Q: What does ML-HSE06 give for O vacancy in In4Sn3O12 (P1) (remark: further charges may be stable)?
A: The transition level ε(0/−1) measured from the VBM is 3.04 eV.

Task: estimate the ML-DD-RSH-CAM result for a silver antisite on the mercury site (Ag<sub>Hg</sub>) in SnHgAg<sub>2</sub>S<sub>4</sub> (I-4) (remark: further charges may be stable).
Answer: transition level ε(0/−1) measured from the VBM 0.33 eV

Q: What does ML-DD-RSH-CAM give for a vanadium antisite on the bismuth site in bismuth vanadate (I4<sub>1</sub>/amd) (remark: further charges may be stable)?
A: The transition level ε(0/−1) measured from the VBM is 2.95 eV.

Task: estimate the ML-r2SCAN with HSE06 band edges result for a vacancy on the silver sublattice (V<sub>Ag</sub>) in Ag<sub>3</sub>PSe<sub>4</sub> (I-42m) (remark: further charges may be stable).
Answer: transition level ε(0/−1) measured from the VBM 0.06 eV

Q: What does ML-r2SCAN with HSE06 band edges give for As vacancy in Al8In3Sb10As (Ibca) (remark: further charges may be stable)?
A: The transition level ε(0/−1) measured from the VBM is 0.66 eV.

Q: What does ML-HSE06 give for a cobalt dopant on a tin site (Co<sub>Sn</sub>) in tin disulfide (R-3m) (remark: further charges may be stable)?
A: The transition level ε(0/−1) measured from the VBM is 1.15 eV.

Q: What does ML-DD-RSH-CAM give for a nitrogen dopant on a selenium site (N<sub>Se</sub>) in lanthanum diselenide (P2<sub>1</sub>/c) (remark: further charges may be stable)?
A: The transition level ε(0/−1) measured from the VBM is 0.05 eV.

Task: estimate the ML-HSE06 result for a lithium dopant on a zinc site (Li<sub>Zn</sub>) in SnZn<sub>2</sub>SiAs<sub>4</sub> (I-4) (remark: further charges may be stable).
Answer: transition level ε(0/−1) measured from the VBM 0.02 eV

Task: estimate the ML-HSE06 result for a vacancy on the tungsten sublattice (V<sub>W</sub>) in tungsten diselenide (P6<sub>3</sub>/mmc) (remark: further charges may be stable).
Answer: transition level ε(0/−1) measured from the VBM 0.53 eV

Q: What does ML-HSE06 give for a vacancy on the sulfur sublattice (V<sub>S</sub>) in Mg<sub>2</sub>TeS (I-42d) (remark: further charges may be stable)?
A: The transition level ε(0/−1) measured from the VBM is 3.28 eV.

Task: estimate the ML-HSE06 result for a vacancy on the copper sublattice (V<sub>Cu</sub>) in In<sub>3</sub>CuP<sub>2</sub>Se<sub>2</sub> (P-4m2) (remark: further charges may be stable).
Answer: transition level ε(0/−1) measured from the VBM 0.05 eV

Q: What does ML-r2SCAN with HSE06 band edges give for a nitrogen dopant on an oxygen site (N<sub>O</sub>) in orthorhombic aluminum tungstate (remark: further charges may be stable)?
A: The transition level ε(0/−1) measured from the VBM is 2.69 eV.

Q: What does ML-r2SCAN with HSE06 band edges give for a carbon dopant on a nitrogen site (C<sub>N</sub>) in Al<sub>11</sub>O<sub>15</sub>N (P1) (remark: further charges may be stable)?
A: The transition level ε(0/−1) measured from the VBM is 3.25 eV.

Q: What does ML-r2SCAN with HSE06 band edges give for Be on Al's site in MgAl2S4 (Pnma) (remark: further charges may be stable)?
A: The transition level ε(0/−1) measured from the VBM is 0.93 eV.

Q: What does ML-HSE06 give for a rhodium antisite on the oxygen site (Rh<sub>O</sub>) in RhAlO<sub>3</sub> (R-3) (remark: further charges may be stable)?
A: The transition level ε(0/−1) measured from the VBM is 2.35 eV.

Q: What does ML-DD-RSH-CAM give for Li on Ca's site in CaB4S7 (Pmn21) (remark: further charges may be stable)?
A: The transition level ε(0/−1) measured from the VBM is 0.58 eV.

Q: What does ML-r2SCAN+rVV10 with HSE06 band edges give for a nitrogen dopant on a sulfur site (N<sub>S</sub>) in tin monosulfide (Pnma) (remark: further charges may be stable)?
A: The transition level ε(0/−1) measured from the VBM is 0.02 eV.

Q: What does ML-r2SCAN with HSE06 band edges give for a gallium dopant on an aluminum site (Ga<sub>Al</sub>) in Al<sub>6</sub>La<sub>4</sub>O<sub>15</sub> (C2/c) (remark: further charges may be stable)?
A: The transition level ε(0/−1) measured from the VBM is 5.64 eV.

Q: What does ML-r2SCAN with HSE06 band edges give for an iron dopant on a magnesium site (Fe<sub>Mg</sub>) in barium magnesium tantalate (P-3m1) (remark: further charges may be stable)?
A: The transition level ε(0/−1) measured from the VBM is 4.44 eV.

Q: What does ML-HSE06 give for Sn on Bi's site in Ti2Ni2AlBi (I-42d) (remark: further charges may be stable)?
A: The transition level ε(0/−1) measured from the VBM is 0.02 eV.

Q: What does ML-r2SCAN with HSE06 band edges give for a lithium dopant on a zinc site (Li<sub>Zn</sub>) in ZnMg<sub>3</sub>S<sub>4</sub> (P-43m) (remark: further charges may be stable)?
A: The transition level ε(0/−1) measured from the VBM is 1.11 eV.

Q: What does ML-r2SCAN with HSE06 band edges give for a carbon dopant on an oxygen site (C<sub>O</sub>) in Zn<sub>4</sub>Cu<sub>2</sub>Sr<sub>9</sub>O<sub>14</sub> (C2/m) (remark: further charges may be stable)?
A: The transition level ε(0/−1) measured from the VBM is 2.57 eV.

Q: What does ML-r2SCAN+rVV10 with HSE06 band edges give for a nitrogen dopant on a sulfur site (N<sub>S</sub>) in strontium indium sulfide (Fddd) (remark: further charges may be stable)?
A: The transition level ε(0/−1) measured from the VBM is 1.23 eV.

Task: estimate the ML-r2SCAN with HSE06 band edges result for a nitrogen dopant on a sulfur site (N<sub>S</sub>) in silver gallium sulfide (I-42d) (remark: further charges may be stable).
Answer: transition level ε(0/−1) measured from the VBM 0.68 eV